Every entry in this file is a machine-learned estimate of what the listed functional would return, not a calculated or measured result. Some random noise has been added.

If estimated DFT (r2SCAN) is used for an extra hydrogen atom between lattice sites located at the Ge (110)/In boundary (remark: an idealized interface), the resulting interface segregation energy (lowest-energy interface site minus semiconductor bulk site) is -1.1 eV.
With estimated DFT (r2SCAN), the interface segregation energy (referenced to the dopant inside the semiconductor, negative if the best interface site attracts it) for interstitial nickel at the boundary between Si (110) and a film of CoSi (remark: an idealized interface) is -2.0 eV.
The estimated DFT (r2SCAN) result for the segregation energy (minimum dopant energy over interface sites minus its energy within the semiconductor) of phosphorus on a host lattice site at the plane of contact between CaSi and SiGe (100) (remark: an idealized interface) is about -1.8 eV.
Density functional theory with estimated DFT (r2SCAN) puts the segregation energy per atom (most stable interface position minus a position inside the semiconductor) for the V3Ge/SiGe (110) heterointerface hosting substitutional nitrogen on the Si site (remark: an idealized interface) at about -2.8 eV.
For substitutional nitrogen placed at the amorphous Y2Zr2O7-on-Si3Ge (001) interface (remark: an idealized interface; a learned potential made the glass), the dopant segregation energy (positive if the dopant prefers the semiconductor interior to every interface site) at the estimated DFT (r2SCAN) level of theory is -2.21 eV.
Estimated segregation energy for an interface between Ni3Ge and Si (110) containing phosphorus on the Si sublattice (remark: an idealized interface) (estimated DFT (r2SCAN)): -1.0 eV.
Going by estimated DFT (r2SCAN), the bulk-to-interface transfer energy (dopant energy at the best interface site minus that in the semiconductor) for one niobium atom in an interstitial position at the SiGe (110) face beneath a layer of Nb (remark: an idealized interface) should be -2.82 eV.
Within estimated DFT (r2SCAN), the energy of segregation (dopant at the optimal interface site minus dopant in the semiconductor) for an interface between LuSi and SiGe (100) containing substitutional phosphorus on the Si site (remark: an idealized interface) comes to -0.5 eV.
Estimated DFT (r2SCAN) predicts the interface segregation energy (referenced to the dopant inside the semiconductor, negative if the best interface site attracts it) for the fluorine interstitial at the junction of Y5Ge3 and Si (100) (remark: an idealized interface) to be -1.60 eV.
